crystal  theory  remark  W_sep [J/m²]
Fm-3m NbN(100) deposited on F-43m InP(110)  ML-r2SCAN+rVV10  this method failed a lab check  1.13
F-43m ZnS(100) deposited on P-4m2 AlGaAs2(112) [zincblende (110)]  ML-r2SCAN+rVV10  this method failed a lab check  1.03
P-3m1 BaMg2As2(10-11) deposited on P42/mmc PtS(101)  ML-r2SCAN+rVV10  this method failed a lab check  1.10
Pm-3m Ti3InN(111) on Fm-3m NaCl(100)  ML-r2SCAN+rVV10  this method failed a lab check  0.54
P-3m1 Ag2F(10-10) deposited on I-42d AgInSe2(101)  ML-r2SCAN+rVV10  this method failed a lab check  1.07
Fm-3m BaF2(110) deposited on Pnnm RuAs2(001)  ML-r2SCAN+rVV10  this method failed a lab check  0.50
Pmc21 AlInN2(100) [wurtzite (11-20)] deposited on Fm-3m LiF(100)  ML-r2SCAN+rVV10  this method failed a lab check  0.93
P-3m1 CaZn2P2(10-11) deposited on F-43m ZnSe(110)  ML-r2SCAN+rVV10  this method failed a lab check  0.46